Approximate values from a learned model:

ML-r2SCAN+rVV10 gives HfAl3Mo2Se (P3m1) a transverse speed of sound of 2.9 km s⁻¹.

ML-r2SCAN predicts that Ba4Ta6Zn14Mo5Au3 (P63mc) has a r.m.s. Fermi speed of 2.3 ×10⁵ m/s.

ML-r2SCAN gives BaBiNbO6 (P-31c) (at 300 K) a % of heat-carrying phonon scattering from 4ph processes of 8.

ML-r2SCAN+rVV10 predicts that CaTe(100)/MgCu2(100), fit 2 has a shortest film–substrate distance of 2.7 Å.

ML-r2SCAN predicts that intermetallic Y2CrGa3 (Pmm2) has a degree of spin polarization of the current of 6 %.

ML-r2SCAN predicts that MgCdSiSnSb4 (Ima2) has an electron polaron mass of 0.11 m0.

ML-r2SCAN gives ordered PdAl0.5Ga0.5 (P4/mmm) a cohesive energy with SOC of 4.4 eV/atom.

ML-r2SCAN predicts that intermetallic CaNi5Cu7 (Imm2) has an imaginary part of the interband dielectric function at 3 eV of 12.

ML-r2SCAN gives Y4PdGa (C2/c) a spectral width of the hyperbolic regime of 0.00 eV.

ML-r2SCAN+rVV10 predicts that TlTbP2Se6 (P21) has a longitudinal acoustic velocity of 2.9 km s⁻¹.

ML-r2SCAN gives LaAg2 (P6/mmm) an absorptive part ε_2 of the complex permittivity for 633 nm light of 10.

ML-r2SCAN predicts that La3SnGa4 (Pmmn) has an imaginary part of the interband dielectric function at 0.5 eV of 33.

ML-r2SCAN+rVV10 shifted to the HSE06 gap predicts that the lithium hafnium bromide Li2HfBr6 (P-31m) has a limiting efficiency of a 0.5-micrometre-thick solar cell based on the direct absorption spectrum of 0 %.

ML-r2SCAN predicts that SrTa2Al3N3O16 (P2/m) (at 300 K) has a heat-capacity-weighted relative anharmonic linewidth (% of phonon frequency) of 2.0.

ML-r2SCAN gives intermetallic Mg3AlGa2Pb3 (Pbam) a longitudinal acoustic velocity of 2.9 km s⁻¹.

ML-r2SCAN+rVV10 shifted to the HSE06 gap gives Cs2Pd3Se4 (Fmmm) an optical birefringence at 589 nm of 0.3.